According to ML-r2SCAN+rVV10, Ca3SeS2 (Fdd2) has a hole mass (along c) of 1.01 m_e.
At the ML-r2SCAN meta-GGA level, Hf2Zr3Ge5 (R-3m) shows a states at Fermi level of 0.235 per eV per atom.
At the ML-r2SCAN meta-GGA level, CsNdW2O8 (C2/c) (300 K) shows a lattice thermal diffusivity of 1.21 mm²/s.
According to ML-r2SCAN meta-GGA, KAcGePtO6 (P21/c) (at 300 K) has a frequency below which heat is carried (50%) of 45.5 cm-1.